Within ML-r2SCAN+rVV10 with HSE06 band edges, Cl_S in rhombohedral As2TeS6 (R3) (under the most favorable growth conditions for the defect) (remark: further charges may be stable) is found to have a formation energy with the Fermi level at midgap of 0.7 eV.

Interstitial Co in Hg2Ge2AsP3 (C2) was studied in an ML model of the study of a defect (r2SCAN, against HSE06's band edges) (remark: further charges may be stable), where its defect formation energy at mid-gap under the most favorable growth conditions equals 2.4 eV.

Er on Zr's site in Zr3GeO8 (I-42m) (in the growth that favours it most) was studied in ML-r2SCAN with HSE06 band edges (remark: further charges may be stable), where its formation energy with the Fermi level at midgap equals -0.4 eV.

Interstitial Ru in Sr2ZnBiP (P21/m) (in the growth that favours it most) was studied in ML-r2SCAN+rVV10 with HSE06 band edges (remark: further charges may be stable), where its formation energy with the Fermi level at midgap equals 2.8 eV.

Fe on Er's site in Cs2NaErCl6 (Fm-3m) (in the growth that favours it most) was studied in ML-r2SCAN+rVV10 with HSE06 band edges (remark: further charges may be stable), where its formation energy with the Fermi level at midgap equals 0.3 eV.

F_O in trigonal RbK2LuV2O8 (P-3m1) was studied in an ML model of the study of a defect (r2SCAN, against HSE06's band edges, with one trapped carrier's self-interaction removed) (remark: further charges may be stable), where its defect formation energy at mid-gap under the most favorable growth conditions equals 0.0 eV.

Within ML-r2SCAN+rVV10 with HSE06 band edges, V_Sn in monoclinic CdSnSbAs (Cc) (under the most favorable growth conditions for the defect) (remark: further charges may be stable) is found to have a formation energy with the Fermi level at midgap of 1.6 eV.

Within ML-r2SCAN with HSE06 band edges, Cl on O's site in Ga3AlO6 (R-3) (in the growth that favours it most) (remark: further charges may be stable) is found to have a formation energy with the Fermi level at midgap of 2.1 eV.

Interstitial Na in MgCd3Te4 (I-42m) was studied in an ML model of the study of a defect (r2SCAN+rVV10, against HSE06's band edges) (remark: further charges may be stable), where its defect formation energy at mid-gap under the most favorable growth conditions equals 0.3 eV.

Be_B in orthorhombic KNa2BO3 (Pmmn) (under the most favorable growth conditions for the defect) was studied in ML-r2SCAN with HSE06 band edges (remark: further charges may be stable), where its formation energy with the Fermi level at midgap equals 0.0 eV.

Fe_Ga in triclinic ordered In0.5Ga1.5O3 (P-1) was studied in an ML model of the study of a defect (r2SCAN, against HSE06's band edges, with one trapped carrier's self-interaction removed) (remark: further charges may be stable), where its defect formation energy at mid-gap under the most favorable growth conditions equals 0.2 eV.

Within an ML model of the study of a defect (r2SCAN, against HSE06's band edges), O_i in monoclinic tantalum oxynitride (P21/c) (remark: further charges may be stable) is found to have a defect formation energy at mid-gap under the most favorable growth conditions of 4.4 eV.

Within ML-r2SCAN with HSE06 band edges, interstitial H in YN (Fm-3m) (in the growth that favours it most) (remark: further charges may be stable) is found to have a formation energy with the Fermi level at midgap of 0.5 eV.

Tb_Na in triclinic sodium pyrosulfate (P-1) (under the most favorable growth conditions for the defect) was studied in ML-r2SCAN with HSE06 band edges (remark: further charges may be stable), where its formation energy with the Fermi level at midgap equals 2.3 eV.

Within ML-r2SCAN with HSE06 band edges, H_i in monoclinic ScAs3Se6 (Pm) (under the most favorable growth conditions for the defect) (remark: further charges may be stable) is found to have a formation energy with the Fermi level at midgap of 1.1 eV.

Within ML-r2SCAN with HSE06 band edges, Cl_i in monoclinic CsTaOCl4 (C2) (under the most favorable growth conditions for the defect) (remark: further charges may be stable) is found to have a formation energy with the Fermi level at midgap of 1.5 eV.

Within ML-r2SCAN+rVV10 with HSE06 band edges, N_O in trigonal CaBr2·6H2O (P321) (under the most favorable growth conditions for the defect) (remark: further charges may be stable) is found to have a formation energy with the Fermi level at midgap of 2.2 eV.

Within ML-r2SCAN with HSE06 band edges, Se_Sb in trigonal calcium metaantimonate (P-31m) (under the most favorable growth conditions for the defect) (remark: further charges may be stable) is found to have a formation energy with the Fermi level at midgap of 1.2 eV.

Within ML-r2SCAN with HSE06 band edges, As on S's site in Hg2ZnS3 (Cmc21) (in the growth that favours it most) (remark: further charges may be stable) is found to have a formation energy with the Fermi level at midgap of 1.1 eV.

Within ML-r2SCAN with HSE06 band edges, V_Ni in triclinic BaMn4NiO8 (P-1) (under the most favorable growth conditions for the defect) (remark: further charges may be stable) is found to have a formation energy with the Fermi level at midgap of 1.3 eV.

Mo_V in monoclinic GaV3O9 (C2/c) (under the most favorable growth conditions for the defect) was studied in ML-r2SCAN with HSE06 band edges (remark: further charges may be stable), where its formation energy with the Fermi level at midgap equals -0.5 eV.

Zr on Y's site in CaY2Si3O10 (P-1) (in the growth that favours it most) was studied in ML-r2SCAN with HSE06 band edges (remark: further charges may be stable), where its formation energy with the Fermi level at midgap equals -0.5 eV.

P_O in rhombohedral ordered Mg0.5Zn0.5O (R-3m) (under the most favorable growth conditions for the defect) was studied in ML-r2SCAN with HSE06 band edges (remark: further charges may be stable), where its formation energy with the Fermi level at midgap equals 5.0 eV.

Th_Na in orthorhombic Na3Al2As3 (Cmcm) (under the most favorable growth conditions for the defect) was studied in ML-r2SCAN with HSE06 band edges (remark: further charges may be stable), where its formation energy with the Fermi level at midgap equals 1.7 eV.